Estimated by a model fitted to DFT

Formula & Symmetry & System & Theory & Result \\
\hline
zinc-blende ZnS & F-43m & Sr-on-Zn substitution in the first coordination shell of Ca on the Zn sublattice & surrogate HSE06 & binding energy evaluated at the conduction band's bottom -0.07 eV \\
monoclinic ZrO2 & - & substitutional Ta on the Zr site adjacent to the Na_Zr substitutional defect & surrogate HSE06 & binding energy (positive if they attract) (Na_Zr(+1) + Ta_Zr(+1) → Na_Zr–Ta_Zr(+2)) -0.03 eV \\
wurtzite AlN & P63mc & Sc on Al's site next to Sn on Al's site & estimated HSE06 & binding energy (positive if they attract) (Sc_Al(0) + Sn_Al(+1) → Sc_Al–Sn_Al(+1)) -0.02 eV \\
polar orthorhombic HfO2 & - & complex of one Sc atom in place of a host Hf atom and one Cu atom in an interstitial position at nearest-neighbour separation & ML-predicted HSE06 & binding energy (positive if they attract) (Sc_Hf(-1) + Cu_i(+1) → Sc_Hf–Cu_i(0)) 0.46 eV \\
wurtzite ZnO & - & As on O's site next to F on O's site & surrogate HSE06 & reaction energy gain for As_O(+1) + F_O(+1) → As_O–F_O(+2) -0.21 eV \\
HfZrO4 & Pc & Cd substituting for Zr paired with substitutional O on the Zr sublattice, an ordered alloy & estimated HSE06 & defect-pair binding energy for Cd_Zr(-2) + O_Zr(-5) → Cd_Zr–O_Zr(-7) -0.73 eV \\
BN & F-43m & substitutional Sc on the B site paired with one Si atom in place of a host N atom at nearest-neighbour distance & surrogate HSE06 & binding energy for Sc_B(0) + Si_N(+1) → Sc_B–Si_N(+1) 0.28 eV \\
hexagonal La2O3 & P-3m1 & Y_La-Ni_i complex & estimated HSE06 & pair binding energy for a Fermi level at the conduction band's bottom 0.15 eV \\